GaSb channel with an a-Sm0.8Zr0.2O1.6 dielectric; ML-r2SCAN with hybrid band edges (remark: a learned potential made the glass; this method failed a lab check; 4f levels left out); CBO (Sm0.8Zr0.2O1.6 relative to GaSb) 2.03 eV
tetragonal LiGd2Co2Si4Sn4 [P4mm, tetragonal]; ML-r²SCAN; bulk resistivity at room temperature 31.8 μΩ·cm
NbCd/a-HfO2; ML-r²SCAN (remark: a learned potential made the glass; this method failed a lab check); effective work function 3.73 eV
Pnma MoO3(100) on Aea2 Si2CN4(100); ML-r2SCAN+rVV10 with HSE06 band edges; valence band offset ΔE_v (positive if lower in Si2CN4) -1.66 eV
Sc3RuC4/CdS(000-1) interface; ML-r2SCAN with HSE06 band edges (remark: this method failed a lab check); n-SBH 0.08 eV
YScO3/SrSnO3 on SrSnO3(001); an ML model of a dielectric-dependent hybrid+SOC (remark: this method failed a lab check); conduction band offset ΔE_c (positive if lower in YScO3) -2.90 eV
orthorhombic Al4As3P [Pmm2, orthorhombic]; ML-r2SCAN+rVV10; m_h* 0.53 m_0
cubic Sc6Zn2C [Fm-3m, cubic]; ML-r²SCAN; plasma energy ħω_p 1.90 eV
orthorhombic ThGe3 [Cmcm, orthorhombic]; ML-r²SCAN; compression modulus 90 GPa
monoclinic Zn2CoTa2O8 [C2/c, monoclinic], vacancy-mediated Zn self-diffusion, ion charge: 2, path: the easiest; ML-HSE06 on a learned potential's paths; E_m 0.72 eV
junction between In0.125Al0.8125Ga0.0625As and AlAsP (31.25% P), strained to GaAs (110); ML-HSE06+SOC (remark: this method failed a lab check); conduction band offset ΔE_c (positive if lower in In0.125Al0.8125Ga0.0625As) -0.13 eV
orthorhombic MnGeO(TeO3)2 [Ama2, orthorhombic]; ML-DD-r2SCANH with spin-orbit coupling; predicted E_g 4.13 eV
orthorhombic PrU3Ru3RhS12 [Pbam, orthorhombic]; ML-GW (G₀W₀@r2SCAN) (remark: 4f levels left out); predicted E_g 0.55 eV
O8H9BF5NS [P-1]; ML-r2SCAN+rVV10; heat of formation -1.48 eV/atom
1L-PdS2 in contact with Mg(0001); ML-r2SCAN+rVV10 with HSE06 band edges (remark: this method failed a lab check); n-SBH 0.75 eV
tetragonal Ag2GaTiSe4 [I-42m, tetragonal], Ga-on-Ti antisite defect, at the chemical potential limit most favorable to the defect; ML-r2SCAN with HSE06 band edges (remark: further charges may be stable); defect formation energy at mid-gap 0.44 eV
amorphous Ge–As–Te–Se (25 at.% Ge, 13 at.% As, 35 at.% Te and 27 at.% Se); ML-r2SCAN+rVV10 (remark: a learned potential made the glass); density 4.90 g/cc
triclinic Hf2Be2Tl7AgF20 (001) surface [P-1, triclinic]; ML-r²SCAN; surface energy per unit area 0.18 J m-2
film of C-type Dy2O3(110) on cubic MgSe2(110); ML-r2SCAN+rVV10 with HSE06 band edges (remark: 4f levels left out); valence band offset ΔE_v (positive if lower in MgSe2) -1.79 eV
cubic Sc6Sn2N [Fm-3m, cubic]; ML-r2SCAN+rVV10; compression modulus 87 GPa
amorphous Si64Al23Ba13 oxynitride with 71% N; ML-r2SCAN+rVV10 (remark: a learned potential made the glass); density 3.43 g/cc
tetragonal MgFeO2 (100) surface [I41/amd, tetragonal]; ML-r²SCAN; ionization potential 2.75 eV
Hf2VO2N3 [Cmcm], (110) surface; ML-r²SCAN; ionization potential 5.76 eV
trigonal Hf4Th2Sc4Pa2N3 [P-31m, trigonal]; ML-r²SCAN; heat of formation -0.71 eV/atom